Estimates for ideal, clean interfaces

{"compound": "NbTe2(20-1)/ScAlN2(100) [wurtzite (11-20)] junction", "method": "ML-r2SCAN+rVV10", "remark": "this method failed a lab check: work of separation", "ideal work of separation [J m⁻²]": 0.75}
{"compound": "Fd-3m TiW(110) [bcc (110)] on Fm-3m VN(100)", "method": "ML-r2SCAN+rVV10", "ideal work of separation [J m⁻²]": 3.67}
{"compound": "WSi2(001)/Mg2Ge(111) junction", "method": "ML-r2SCAN+rVV10", "remark": "this method failed a lab check: work of separation", "ideal work of separation [J m⁻²]": 1.46}
{"compound": "Fm-3m Pb(100) on P4/nmm LaOF(100)", "method": "ML-r2SCAN+rVV10", "remark": "this method failed a lab check: work of separation", "ideal work of separation [J m⁻²]": 0.51}
{"compound": "LaSn3(100)/Rh(110) junction", "method": "ML-r2SCAN+rVV10", "ideal work of separation [J m⁻²]": 3.77}
{"compound": "RbLuO2(0001)/OsSb2(110) junction", "method": "ML-r2SCAN+rVV10", "ideal work of separation [J m⁻²]": 0.46}
{"compound": "BaPdS2(010)/YOF(0001) junction", "method": "ML-r2SCAN+rVV10", "ideal work of separation [J m⁻²]": 0.37}
{"compound": "Ir2Si(001)/Gd2BiO2(001) junction", "method": "ML-r2SCAN+rVV10", "ideal work of separation [J m⁻²]": 3.4}
{"compound": "Ibam V6Si5(010) on Fm-3m Al(111)", "method": "ML-r2SCAN+rVV10", "ideal work of separation [J m⁻²]": 3.1}
{"compound": "La2BiO2(101)/Pd(110) junction", "method": "ML-r2SCAN+rVV10", "ideal work of separation [J m⁻²]": 2.74}
{"compound": "Pnma CaH2(100) on F-43m YPtSb(110)", "method": "ML-r2SCAN+rVV10", "ideal work of separation [J m⁻²]": 1.18}
{"compound": "P-3m1 TiTe2(0001) on P3112 V6C5(0001)", "method": "ML-r2SCAN+rVV10", "ideal work of separation [J m⁻²]": 0.87}
{"compound": "TiRu(110)/CaCl2(110) junction", "method": "ML-r2SCAN+rVV10", "remark": "this method failed a lab check: work of separation", "ideal work of separation [J m⁻²]": 0.7}
{"compound": "Fm-3m TmN(100) on R-3m CuAlO2(01-12)", "method": "ML-r2SCAN+rVV10", "ideal work of separation [J m⁻²]": 0.89}
{"compound": "Cmcm InVO4(011) on Pnnm FeAs2(001)", "method": "ML-r2SCAN+rVV10", "ideal work of separation [J m⁻²]": 1.47}
{"compound": "GaSe(0001) [P6_3/mmc]/GaS(0001) junction", "method": "ML-r2SCAN+rVV10", "ideal work of separation [J m⁻²]": 0.29}